README: all listed values are machine-learned estimates of what the stated method would give and should not be cited as calculations or measurements. Some random noise has been added.

For the binding energy of the complex (neutral defects, positive = bound) for the chromium–phosphorus complex (Cr_Ge–P_O) in rutile GeO₂ (P4₂/mnm), the surrogate DFT-HSE06 value is 1.2 eV.
Property: pair binding energy; system: the Se monovacancy next to substitutional vanadium on the W site in ML WSe2 (remark: all defects neutral); surrogate DFT-HSE06 value: 0.48 eV.
The surrogate DFT-HSE06 prediction for the binding energy of the complex (neutral pair from neutral constituents, energy cost of separating the pair) of a boron substitutional on gallium next to a scandium substitutional on gallium (B(Ga)–Sc(Ga)) in gallium mononitride is 0.7 eV.
The association energy (energy released on pairing) for neutral pair from neutral constituents for a Si substitutional on O adjacent to interstitial Pd in fluorite CeO2, according to surrogate DFT-HSE06, is 2.7 eV.
For aluminum in an interstitial position paired with sulfur in an interstitial position (Alᵢ–Sᵢ) in tetragonal SnO, we find the surrogate DFT-HSE06 pair binding energy (neutral defects, positive = bound) to be about 1.04 eV.
What does surrogate DFT-HSE06 give for the binding energy (positive if they attract) (between neutral defects) of a Zn interstitial defect complexed with a substitutional S impurity at the O site (Znᵢ–S_O) in rutile (TiO₂)? 0.22 eV.
The value we adopt for the surrogate DFT-HSE06 binding energy Eb (neutral pair from neutral constituents, positive means attraction) of the O_P–Ni_i center in zinc-blende GaP is 0.8 eV.
We report the surrogate DFT-HSE06 pairing energy (neutral pair from neutral constituents, positive if bound) for the oxygen vacancy paired with a calcium-for-indium substitution in bixbyite indium(III) oxide (Ia-3) as about 2.67 eV.
The short answer is that the surrogate DFT-HSE06 E$_{bind}$ for neutral defects (positive if bound) for a Sc–Se defect pair ($\mathrm{Sc_{Ti}}$–$\mathrm{Se_{O}}$) in rutile TiO$_{2}$ (P4$_{2}$/mnm) is 0.3 eV.
